{"compound": "ScNi2Ga on ZnTe (001)", "method": "ML-r²SCAN with HSE06 band edges", "remark": "this method failed a lab check", "n-type Schottky barrier [eV]": 0.8}
{"compound": "amorphous Al46Ti27Hf27 oxide", "method": "ML-r²SCAN+rVV10", "remark": "a learned potential made the glass", "mass density (ρ) [g/cm3]": 5.4}